Machine-learning estimates for materials that may not exist.

When W$_{5}$RhPd$_{4}$ (P4/mmm, #123) is calculated with ML-r2SCAN, the hydrostatic bulk modulus is 267 GPa.

We ran ML-r2SCAN on TiRh$_{4}$Hf$_{3}$ (I4/mmm, #139) and found that its hydrostatic bulk modulus is 196 GPa.

We ran ML-r2SCAN on Sr4Ni9O3 (Aea2) and found that its hydrostatic bulk modulus is 87 GPa.

When CaMg2Rh6O12 (P-6) is calculated with ML-r2SCAN, the hydrostatic bulk modulus is 187 GPa.

We ran ML-r2SCAN on Hf$_{2}$MgGa$_{5}$FeGe$_{4}$ (P4/mbm, #127) and found that its hydrostatic bulk modulus is 92 GPa.

We ran ML-r2SCAN on Sn$_{5}$Ga$_{2}$Bi$_{4}$ (C2/m, #12) and found that its hydrostatic bulk modulus is 42 GPa.

When BiMgIrZn (R3m, #160) is calculated with ML-r2SCAN, the hydrostatic bulk modulus is 88 GPa.

We ran ML-r2SCAN on KNi$_{2}$Se$_{3}$ (R-3m, #166) and found that its hydrostatic bulk modulus is 30 GPa.

We ran ML-r2SCAN on NiPt$_{4}$Zn$_{2}$Sn (P4/mmm, #123) and found that its hydrostatic bulk modulus is 198 GPa.

When Ba$_{2}$SrF$_{8}$ (C2/m, #12) is calculated with ML-r2SCAN, the hydrostatic bulk modulus is 56 GPa.

When Be$_{3}$P$_{2}$Ta$_{4}$O$_{16}$ (P1, #1) is calculated with ML-r2SCAN+U, the hydrostatic bulk modulus is 117 GPa.

When Ba$_{2}$Ir$_{2}$Zn$_{3}$ (C2/m, #12) is calculated with ML-r2SCAN, the hydrostatic bulk modulus is 61 GPa.

We ran ML-r2SCAN on ZrTi$_{2}$B (Cmcm, #63) and found that its hydrostatic bulk modulus is 131 GPa.

When NiPd(BO$_{3}$)$_{2}$ (P2$_{1}$/m, #11) is calculated with ML-r2SCAN+U, the hydrostatic bulk modulus is 155 GPa.

When TiFe$_{6}$Mg$_{6}$ (P6/mmm, #191) is calculated with ML-r2SCAN, the hydrostatic bulk modulus is 76 GPa.

When La$_{2}$MgRuC (P4/mmm, #123) is calculated with ML-r2SCAN, the hydrostatic bulk modulus is 76 GPa.